Predictions of a model fitted to DFT for possibly hypothetical materials (not simulated directly):

ML-DFT-r2SCAN predicts that monoclinic Ta-Pd-Ni compound Ta2Pd3Ni4 (C2/m) has an intensity reflection coefficient at 650 nm of 56 %. ML-r2SCAN+rVV10 predicts that YRhGaSb3 (P4/nmm) has an intensity reflection coefficient at 650 nm of 58 %. ML-DFT-r2SCAN predicts that Pt4Pd (I4/m) has an intensity reflection coefficient at 650 nm of 79 %. ML-DFT-r2SCAN gives rhombohedral Hf-Ga-Ru-Rh compound Hf4Ga2RuRh (R-3c) an intensity reflection coefficient at 650 nm of 52 %. ML-r2SCAN+rVV10 gives monoclinic TaSbS4 (C2/m) an intensity reflection coefficient at 650 nm of 40 %. ML-DFT-r2SCAN predicts that monoclinic Ca8RhSb2 (calcium rhodium antimonide) (C2/m) has an intensity reflection coefficient at 650 nm of 41 %. ML-DFT-r2SCAN gives orthorhombic Pu5CdPdS10 (plutonium cadmium palladium sulfide) (Pmma) an intensity reflection coefficient at 650 nm of 28 %. ML-DFT-r2SCAN predicts that tetragonal La2Mg3Si2Zn (P4/mmm) has an intensity reflection coefficient at 650 nm of 54 %.